Surrogate-model predictions

Fluorine hopping between interstitial positions in θ-alumina (#12) (1+ charge state) was studied in ML-estimated HSE06, where its migration barrier equals 1.9 eV.
A nearest-neighbor Cuᵢ–As_{Si} pair in diamond cubic silicon (#227) was studied in ML-estimated HSE06, where its Eb for As_{Si}• + Cuᵢ• -> (As_{Si}-Cuᵢ)•• (> 0 is attractive) equals -0.42 eV.
A nearest-neighbor Teᵢ–Zn_{Cd} pair in sphalerite-type cadmium telluride was studied in ML-predicted HSE06 (remark: shallow levels aren't counted), where its (+/0) defect level above the top of the valence band equals 0.24 eV.
The tungsten–vacancy pair moving on the zinc sublattice in zinc-blende ZnSe (#216) (1- charge state) was studied in ML-r²SCAN, where its migration barrier equals 1.84 eV.
Vanadium at an interstitial site complexed with boron at a substitutional site in germanium-I was studied in ML-predicted HSE06, where its Eb for B_{Ge}′ + vanadiumᵢ•• -> (B_{Ge}-vanadiumᵢ)• (> 0 is attractive) equals 0.67 eV.
A nearest-neighbor Nᵢ–Ba_{Ga} pair in α-gallium nitride was studied in ML-HSE06, where its Eb for EF at midgap (> 0 is attractive) equals 0.86 eV.
Sr migration by the vacancy mechanism in SiC (P63mc) (4H, on C's site, paired with a vacancy of C, charge -2) was studied in estimated HSE06, where its migration barrier equals 4.25 eV.
A nearest-neighbor V_{La}–Mo_{La} pair in A-lanthanum oxide was studied in ML-HSE06, where its Eb for Mo_{La}•• + V_{La}′′′ -> (Mo_{La}-V_{La})′ (> 0 is attractive) equals 1.11 eV.
Within surrogate r²SCAN, the boron–vacancy pair moving on the magnesium sublattice in rock-salt magnesium oxide (#225) (1- charge state) is found to have a migration barrier of 2.17 eV.
Within estimated HSE06, a nearest-neighbor Fᵢ–Ca_{Ge} pair in alpha-quartz germanium dioxide (#152) is found to have an Eb for Ca_{Ge}× + Fᵢ′ -> (Ca_{Ge}-Fᵢ)′ (> 0 is attractive) of 1.56 eV.
Iron hopping between interstitial positions in orthorhombic yttrium fluoride (#62) (1+ charge state) was studied in ML-r²SCAN, where its migration barrier equals 1.2 eV.
Strontium hopping between interstitial positions in bixbyite indium oxide (#206) (2+ charge state) was studied in estimated HSE06, where its migration barrier equals 1.73 eV.
As on Cu's site next to F on O's site in Cu2O (Pn-3m) was studied in ML-HSE06, where its Eb for As_{Cu}• + F_{O}× -> (As_{Cu}-F_{O})• (> 0 is attractive) equals 1.6 eV.
Within estimated r²SCAN, ruthenium hopping between interstitial positions in monoclinic zirconia (#14) (2+ charge state) is found to have a migration barrier of 3.61 eV.
Within ML-HSE06, a nearest-neighbor Lu_{Zn}–Ge_{Zn} pair in wurtzite zinc oxide (remark: shallow levels aren't counted) is found to have a (3+/2+) defect level above the top of the valence band of 1.88 eV.
Within ML-estimated HSE06, a nearest-neighbor C_{O}–Al_{Y} pair in cubic yttrium oxide (#206) is found to have an Eb for Al_{Y}× + C_{O}× -> (Al_{Y}-C_{O})× (> 0 is attractive) of 1.39 eV.
A nearest-neighbor Ta_{Hf}–Ta_{Hf} pair in ordered Hf₀.₅Zr₀.₅O₂ (#7) (ordered arrangement of the alloy atoms) was studied in ML-predicted HSE06 (remark: shallow levels aren't counted), where its (2+/+) defect level above the top of the valence band equals 4.49 eV.
Within estimated HSE06, a nearest-neighbor Sn_{In}–Ag_{In} pair in InGaZnO₄ (IGZO) (#10) (ordered arrangement of the alloy atoms) is found to have an Eb for Ag_{In}′′ + Sn_{In}• -> (Ag_{In}-Sn_{In})′ (> 0 is attractive) of 0.76 eV.
Nb on W's site next to Se on S's site in 2H-WS2 (P63/mmc) was studied in ML-estimated HSE06, where its Eb for EF at midgap (> 0 is attractive) equals -0.06 eV.
Within ML-HSE06, Si on C's site next to interstitial F in C (Fd-3m) is found to have an Eb for EF at midgap (> 0 is attractive) of -0.22 eV.
Within ML-estimated HSE06, a nearest-neighbor Kᵢ–Mg_{Ga} pair in monoclinic gallium oxide is found to have an Eb for EF at the CBM (> 0 is attractive) of 0.67 eV.
Nb on B's site next to interstitial Na in BN (F-43m) was studied in ML-predicted HSE06 (remark: shallow levels aren't counted), where its (+/0) defect level above the top of the valence band equals 4.37 eV.
A nearest-neighbor Nb_{Al}–As_{La} pair in rhombohedral lanthanum aluminate (#167) was studied in ML-estimated HSE06, where its Eb for neutral pair from neutral constituents (> 0 is attractive) equals 1.78 eV.
Within ML-HSE06, a nearest-neighbor Se_{O}–Hf_{Si} pair in alpha-quartz silica (remark: shallow levels aren't counted) is found to have a (-/2-) defect level above the top of the valence band of 7.27 eV.
A nearest-neighbor V_{Mo}–N_{S} pair in 2H-molybdenum disulfide was studied in ML-predicted HSE06, where its Eb for EF at the VBM (> 0 is attractive) equals 0.45 eV.
Manganese hopping between interstitial positions in rutile titanium dioxide (#136) (4+ charge state) was studied in ML-estimated r²SCAN, where its migration barrier equals 1.36 eV.
Within ML-predicted HSE06, a nearest-neighbor Crᵢ–Na_{Hf} pair in monoclinic hafnium oxide (#14) is found to have an Eb for neutral pair from neutral constituents (> 0 is attractive) of 7.84 eV.
Beryllium hopping between interstitial positions in zinc-blende ZnTe (#216) (2+ charge state) was studied in ML-estimated HSE06, where its migration barrier equals 0.58 eV.
Within surrogate HSE06, C on O's site next to interstitial Cl in rutile SnO2 (P42/mnm) is found to have an Eb for C_{O}•••• + Clᵢ• -> (C_{O}-Clᵢ)••••• (> 0 is attractive) of -0.46 eV.
Tungsten hopping between interstitial positions in garnet YAG (#230) (2+ charge state) was studied in surrogate r²SCAN, where its migration barrier equals 1.41 eV.
A nearest-neighbor Zr_{W}–Nb_{W} pair in 2H-tungsten diselenide was studied in ML-HSE06 (remark: shallow levels aren't counted), where its (0/-) defect level above the top of the valence band equals 0.18 eV.
Within ML-HSE06, a nearest-neighbor Coᵢ–V_{Ce} pair in cubic ceria (remark: shallow levels aren't counted) is found to have a (2-/3-) defect level above the top of the valence band of 3.22 eV.